Machine-learning estimates, not calculations

When Fm-3m GeTe(110) on R-3m CdCN2(01-12) is calculated with estimated r2SCAN+rVV10, the work of separation W$_{sep}$ is 0.45 J m⁻². We ran estimated r2SCAN+rVV10 on cobalt aluminide (110) in contact with zirconium nitride (001) (remark: this method has passed no lab check, and failed one on pairs that react) and found that its work of separation W$_{sep}$ is 2.75 J m⁻². When osmium(0001) in contact with Sr-terminated SrVO$_3$(001) is calculated with estimated r2SCAN+rVV10 (remark: this method has passed no lab check, and failed one on pairs that react), the work of separation W$_{sep}$ is 1.25 J m⁻². When Pm-3m LaZn(100) on Fd-3m Si(110) is calculated with estimated r2SCAN+rVV10 (remark: this method failed a lab check: work of separation), the work of separation W$_{sep}$ is 2.93 J m⁻². When dinickel boride (101) (I4/mcm) grown on thallium monoselenide (211) (I4/mcm) is calculated with estimated r2SCAN+rVV10 (remark: this method failed a lab check: work of separation), the work of separation W$_{sep}$ is 2.07 J m⁻². When cobalt(0001) (P6$_3$/mmc) grown on copper dialuminide (211) (I4/mcm) is calculated with estimated r2SCAN+rVV10, the work of separation W$_{sep}$ is 3.56 J m⁻². We ran estimated r2SCAN+rVV10 on Ti$_5$Te$_4$(110) (I4/m) grown on iridium monosilicide (011) (Pnma) and found that its work of separation W$_{sep}$ is 1.47 J m⁻². When Pd$_3$Te$_2$(110) (Cmcm) grown on tantalum nitride (10$\bar{1}$0) (P$\bar{6}$2m) is calculated with estimated r2SCAN+rVV10, the work of separation W$_{sep}$ is 2.96 J m⁻². We ran estimated r2SCAN+rVV10 on Ti$_2$GaN(0001) (P6$_3$/mmc) grown on BaPdS$_2$(010) (Cmcm) (remark: this method failed a lab check: work of separation) and found that its work of separation W$_{sep}$ is 3.15 J m⁻². We ran estimated r2SCAN+rVV10 on NbBO$_4$(100) (I4$_1$/amd) grown on potassium antimonide (10$\bar{1}$0) (P6$_3$/mmc) and found that its work of separation W$_{sep}$ is 0.7 J m⁻². When Amm2 BaTiO3(100) on Pnma BaCu2S2(100) is calculated with estimated r2SCAN+rVV10, the work of separation W$_{sep}$ is 1.34 J m⁻². When Pt$_2$Ge(10$\bar{1}$0) (P$\bar{6}$2m) grown on indium tantalate (11$\bar{1}$) (P2/c) is calculated with estimated r2SCAN+rVV10 (remark: this method failed a lab check: work of separation), the work of separation W$_{sep}$ is 1.4 J m⁻².